compound  space group  case  theory  remark  result
LaPt4Au  F-43m, no. 216  -  ML-r2SCAN meta-GGA  -  bulk elastic modulus 182 GPa
Sn  Im-3m, no. 229  tin vacancy hopping, path: the easiest  ML-r2SCAN on a learned potential's paths  -  migration barrier 0.12 eV
1L BiOI/PdBi2 interface  -  -  ML-r2SCAN+rVV10 with HSE06 band edges  this method failed a lab check  n-type Schottky barrier -0.48 eV
Li2SeO4  P21/c, no. 14  -  ML-r2SCAN+U and HSE06  -  static relative permittivity 4.99
Tl3PdBr7  Cm, no. 8  -  ML-r2SCAN+rVV10  -  effective mass (holes) 1.54 mₑ
YCa2Sn  P63/mmc  (10-13) surface  ML-r2SCAN meta-GGA  -  surface energy σ 0.71 J m⁻²
monolayer BiOCl on TiTe2  -  -  ML-r2SCAN+rVV10  -  unrelaxed work of adhesion 0.22 J m⁻²
Ta(H) alloy at 550 K  -  -  ML-r2SCAN meta-GGA  -  Gibbs free energy of grain boundary segregation -0.62 eV